Approximate values: calculated results with some random noise added.

Approximate r2SCAN (Ansatz, on a learned potential's structure, mesh ang: 32) predicts the segregation energy per defect for the C-doped W Σ3(112) grain boundary (interstitial site 1) to be about -1.80 eV.
For the Σ13(320) boundary of Rh with B occupying interstitial position 1, the segregation energy per defect at the approximate LDA (VASP, on a learned potential's structure, mesh ang: 32) level of theory is about -1.45 eV.
Estimated segregation energy per defect for a Σ3 (110) twist grain boundary in Cu with O at interstitial site 1 (approximate DFT (r2SCAN)): about -0.9 eV.
When the Mo Σ17(530) boundary (O in interstitial void no. 3) is treated with approximate DFT (r2SCAN), the segregation energy per defect is about -2.6 eV.
At the approximate LDA (Quantum ESPRESSO, on a learned potential's structure) level, the segregation energy per defect for a Σ = 11 (113) boundary in molybdenum containing one C interstitial at position 1, one S interstitial at position 3 and a monovacancy at its most spacious atomic site is about -0.92 eV.
